Note: every value here is a machine-learned estimate of the named method's result; none was calculated or measured. Some random noise has been added.

Estimated HSE06 | diamond cubic Si (Fd-3m) containing interstitial Li attached to the vacancy-dopant cluster B3V | interstitial trapping energy (energy before capture minus energy after, neutral charge states throughout) | 2.0 eV
The short answer is that the estimated HSE06 neutral-interstitial binding energy for the defect in diamond cubic Si (Fd-3m, No. 227) made by adding one Sc atom in an interstitial position to the dopant-decorated vacancy SbV is about 2.8 eV.
Property: cumulative binding energy; system: a monovacancy with one Sb and one Sn substituted in its first shell in silicon (remark: all defects neutral); estimated HSE06 value: 2.94 eV.
System: a vacancy decorated with one Al and one Zn on adjacent substitutional sites in diamond cubic Si (No. 227); functional: estimated HSE06; overall cluster binding energy (all species neutral, positive when more stable than the fully separated parts): about 3.50 eV.
The entry for an interstitial vanadium atom held at a monovacancy with two Sn substituted in its first shell in diamond-cubic Ge (Fd-3m) records the estimated HSE06 sequential binding energy (energy with which the preformed neutral cluster holds one further neutral interstitial) as about 2.4 eV.
Evaluating the binding energy (positive if bound) for neutral defects for a lithium–nickel defect pair (Li_{Si}–Ni_{i}) in zinc-blende SiGe (an ordered alloy) with estimated HSE06 gives 2.2 eV.
We consider a C interstitial next to a substitutional N atom (C_i–N_Si) in diamond cubic silicon (Fd-3m), for which the estimated HSE06 association energy for neutral pair from neutral constituents (isolated defects minus complex) is about 2.6 eV.
Using estimated HSE06, we find that the interstitial binding energy (relative to the existing neutral cluster and a distant neutral interstitial, positive if bound) for a monovacancy with two Sn substituted in its first shell in diamond cubic silicon (Fd-3m) with the vanadium interstitial attached is about 1.83 eV.
With the estimated HSE06 functional, the pairing energy (isolated defects minus complex) for neutral pair from neutral constituents for vanadium in an interstitial position neighboring Mn in an interstitial position in Si-I works out to 1.23 eV.
In estimated HSE06, the binding energy of the complex (neutral defects, energy cost of separating the pair) associated with interstitial Al next to interstitial Zn in diamond cubic Si (Fd-3m) is 1.0 eV.
According to estimated HSE06, the total neutral-cluster binding energy for a vacant site bordered by two B in substitutional positions in diamond-cubic Ge (Fd-3m) equals 0.1 eV.
The estimated HSE06 stepwise interstitial binding energy for Ge containing the Ti_i defect attached to a vacancy with three Al on neighbouring lattice sites (remark: all defects neutral) is 2.9 eV.
For a Ta_Si-Y_Si pair in diamond cubic elemental silicon (Fd-3m), the estimated HSE06 complex binding energy for neutral defects (> 0 is attractive) is 3.98 eV.
With the estimated HSE06 functional, the association energy (neutral defects, isolated defects minus complex) for a pair made of an In-on-Ge substitution and Ag in an interstitial position in zinc-blende SiGe (modeled as an ordered alloy) works out to 0.94 eV.
